# Machine-learning estimates for known or invented materials (not first-principles results)

| Compound | Functional | Remark | Result |
|---|---|---|---|
| rhombohedral La₄Ti₃O₁₂(10-14)/tetragonal zirconia(001) stack | ML-r²SCAN+rVV10 with HSE06 band edges | - | valence-band offset (La₄Ti₃O₁₂ minus ZrO₂) 0.67 eV |
| orthorhombic RuGa₂(010)/hexagonal molybdenum ditelluride (0001) stack, coincidence cell 2 | ML-r²SCAN+rVV10 with HSE06 band edges | - | valence-band offset (RuGa₂ minus MoTe₂) 0.91 eV |
| cubic calcium oxide (100)/tetragonal strontium orthotitanate (001) stack | ML-r²SCAN+rVV10 with HSE06 band edges | - | valence-band offset (CaO minus Sr₂TiO₄) -0.08 eV |
| Pnma Li3PO4(100) on Fd-3m Ge(110), fit 2 | ML-r²SCAN+rVV10 with HSE06 band edges | - | valence-band offset (Li₃PO₄ minus Ge) -3.71 eV |
| rhombohedral bismuth selenide (0001)/cubic gallium arsenide (110) stack, coincidence cell 3 | ML-r²SCAN+rVV10 with HSE06 band edges | - | valence-band offset (Bi₂Se₃ minus GaAs) -0.71 eV |
| pyrochlore lanthanum zirconate (110)/tetragonal AlInP₂(100) [zincblende (110)] stack | ML-r²SCAN+rVV10 with HSE06 band edges | - | valence-band offset (La₂Zr₂O₇ minus AlInP₂) -2.45 eV |
| rock-salt potassium iodide (100)/rhombohedral bismuth selenide (0001) stack | ML-r²SCAN+rVV10 with HSE06 band edges | - | valence-band offset (KI minus Bi₂Se₃) -0.31 eV |
| monoclinic Gd₃BiO₃(100)/tetragonal silver gallium selenide (101) stack | ML-r²SCAN+rVV10 with HSE06 band edges | 4f levels left out | valence-band offset (Gd₃BiO₃ minus AgGaSe₂) 1.75 eV |
| orthorhombic potassium cuprate(III) (010)/orthorhombic gold(III) oxide (110) stack | ML-r²SCAN+rVV10 with HSE06 band edges | - | valence-band offset (KCuO₂ minus Au₂O₃) -0.61 eV |
| P-3m1 CaI2(0001) on F-43m CdSe(111)A | ML-r²SCAN+rVV10 with HSE06 band edges | - | valence-band offset (CaI₂ minus CdSe) -1.61 eV |
| tetragonal magnesium hydride (101)/orthorhombic lead zirconate (001) stack | ML-r²SCAN+rVV10 with HSE06 band edges | - | valence-band offset (MgH₂ minus PbZrO₃) 0.15 eV |
| P-4m2 CdZnTe2(112) [zincblende (110)] on Fm-3m MgO(100) | ML-r²SCAN+rVV10 with HSE06 band edges | - | valence-band offset (CdZnTe₂ minus MgO) 1.27 eV |
| rhombohedral rhodium trifluoride (01-12)/cubic titanium nickel tin (110) stack | ML-r²SCAN+rVV10 with HSE06 band edges | - | valence-band offset (RhF₃ minus TiNiSn) -1.22 eV |
| cubic potassium magnesium fluoride (100)/tetragonal AlInP₂(112) [zincblende (110)] stack, coincidence cell 3 | ML-r²SCAN+rVV10 with HSE06 band edges | - | valence-band offset (KMgF₃ minus AlInP₂) -4.48 eV |
| tetragonal Ga₂AsP(100) [zincblende (110)]/α-Mg₃Sb₂(0001) stack | ML-r²SCAN+rVV10 with HSE06 band edges | - | valence-band offset (Ga₂AsP minus Mg₃Sb₂) -0.34 eV |
| cubic magnesium selenide (100)/cubic ScAuSn(110) stack | ML-r²SCAN+rVV10 with HSE06 band edges | - | valence-band offset (MgSe minus ScAuSn) -2.31 eV |